Output of a DFT surrogate for known or invented materials.

According to ML-r²SCAN, a (201)-oriented tetragonal As5B3Ti4 surface (space group P-42m) has a work function of 4.57 eV.
According to ML-r2SCAN+U, monoclinic F14LiOSbV2 (space group Cc) has an electron effective mass of 31 m_e.
At the ML-HSE06+SOC level, Al0.25Ga0.75P/ZnSe on InP(001) (remark: this method failed a lab check) shows a conduction band lineup (second layer measured from the first layer) of 0.13 eV.
At the ML-r²SCAN level, a PbMg/a-HfO2 gate stack (remark: a learned potential made the glass; this method failed a lab check) shows an effective gate work function φ_m,eff of 3.36 eV.
According to ML-HSE06 on a learned potential's paths, Sc vacancy (v_Sc) diffusion in orthorhombic OSc2Se2 (space group Pmm2) (ion charge: 3, path: the easiest) has a migration energy barrier of 1.32 eV.
At the ML-r2SCAN+rVV10 level, triclinic CrMnNaSe8TlV2 (space group P-1) shows an average linear thermal expansion coefficient at 300 K of 19.4 ppm/°C.
At the ML-r²SCAN level, amorphous 47.6La2O3·41.3SiO2·11.1Y2O3 (remark: a learned potential made the glass) shows a formation energy E_f of -3.47 eV atom⁻¹.
At the ML-r²SCAN level, monoclinic Ag3GaS3 (space group P21/c) shows a low-frequency dielectric constant of 13.2.
At the ML-r2SCAN+rVV10 level, triclinic C8H14F3PS (space group P-1) (evaluated at temperature T = 300 K) shows a lattice thermal conductivity κ_l in the absence of isotopic disorder of 1.20 W/m-K.
According to ML-r2SCAN+rVV10, aurivilliusite (Hg2IO) (remark: without LO-TO splitting) has a highest phonon wavenumber at q = 0 (without LO–TO splitting) of 517 cm⁻¹.
At the ML-r2SCAN+rVV10 level, triclinic B9Ga3H13O (space group P-1) shows a hole effective mass of 4.9 m_e.
At the ML-r²SCAN level, tetragonal Ca2HfP3 (space group I4/mmm) shows a bare plasma frequency ω_pl of 3.64 eV.
According to ML-r2SCAN+rVV10, monoclinic CH4FMgK3O7P2 (space group P21/m) has a formation enthalpy of -2.04 eV atom⁻¹.
At the ML-r2SCAN+rVV10 level, Au (111)/FeSi-structured CoSi (001) (remark: this method failed a lab check) shows a work of separation W_sep of 2.49 J m-2.
According to ML-r2SCAN+rVV10, amorphous Pb42Bi33Te25 oxide (remark: a learned potential made the glass) has a ΔE_f of -1.23 eV atom⁻¹.
At the ML-r2SCAN+rVV10 with HSE06 band edges level, an Al-on-B substitution in orthorhombic BPS4 (space group I222) (defect formation energy minimized over growth conditions) (remark: further charges may be stable) shows a formation energy with the Fermi level at midgap of 0.19 eV.
According to ML-r²SCAN, hexagonal As2Ge2Th3Y (space group P-6m2) has a formation enthalpy of -1.28 eV atom⁻¹.
At the ML-HSE06+SOC level, the Al0.375Ga0.625N/In0.1875Al0.8125N heterojunction (substrate: In0.1875Ga0.8125N(0001)) (remark: this method failed a lab check) shows a conduction band lineup (second layer measured from the first layer) of 0.00 eV.
At the ML-r²SCAN level, monoclinic AuCa2Pt2 (space group C2/c) shows a bulk modulus B_0 of 91 GPa.
At the ML-r2SCAN with HSE06's shift level, amorphous Hf45Al29Zr26 oxynitride with 25% N (remark: a learned potential made the glass; this method failed a lab check) shows an estimated Tauc-plot optical bandgap of 3.80 eV.
At the ML-r2SCAN and r2SCAN+rVV10 level, tetragonal Ba2PbS10Sb4 (space group P42/mbc) shows a clamped-ion dielectric permittivity ε(∞) of 7.92.
At the ML-r2SCAN with HSE06 band edges level, a Ge-on-P substitution in orthorhombic P10Zn7 (space group Fdd2) (remark: further charges may be stable) shows a (0/+1) charge transition level above the VBM of 0.48 eV.
At the ML-r2SCAN with hybrid band edges level, the a-Cu0.9Si0.1O1.1/GaN interface (remark: a learned potential made the glass; this method failed a lab check) shows a conduction band offset (insulator relative to the semiconductor) of 0.57 eV.
According to ML-r2SCAN+rVV10 with HSE06 band edges, Cu vacancy in BaYCuSe3 (space group Cmcm) (in the growth that favours it most) (remark: further charges may be stable) has a formation energy with the Fermi level at midgap of -0.10 eV.